Predictions of a model fitted to DFT for known or invented materials

1. TaFeBa4O8 (Cmmm, No. 65), at 300 K: ML-r²SCAN+U lattice thermal conductivity (c) 4.5 W/(m K)